compound, method, remark, Young's modulus [GPa]
non-crystalline Si0.68Mg0.26B0.06O1.244N0.311, ML-r2SCAN+rVV10, a learned potential made the glass, 102